ML-r2SCAN+rVV10 with HSE06 band edges gives the interface between Pt3Sn(111) and LaGaO3(120) an electron injection barrier of 2.89 eV.
ML-r2SCAN+rVV10 with HSE06 band edges predicts that the interface between Ga(010) and CdF2(111) has an electron injection barrier of 0.26 eV.
ML-r2SCAN+rVV10 with HSE06 band edges predicts that Ag(111) on BaO-ended BaZrO3(001) (cubic perovskite structure) has an electron injection barrier of 2.46 eV.
ML-r2SCAN+rVV10 with HSE06 band edges predicts that the interface between Mo(110) and α-silicon nitride-type Si3N4(10−10) has an electron injection barrier of 3.63 eV.
ML-r2SCAN+rVV10 with HSE06 band edges predicts that Cr(110) on BeAl2O4(100) (olivine structure) has an electron injection barrier of 4.49 eV.
ML-r2SCAN+rVV10 with HSE06 band edges predicts that the interface between Ni(111) and Mg2SiO4(100) has an electron injection barrier of 3.57 eV.
ML-r2SCAN+rVV10 with HSE06 band edges gives Ga(010) on CaTiO3(100) (orthorhombic perovskite structure) an electron injection barrier of 0.10 eV.
ML-r2SCAN+rVV10 with HSE06 band edges gives Al(001) on Hf-ended SrHfO3(010) (orthorhombic perovskite structure) an electron injection barrier of 1.74 eV.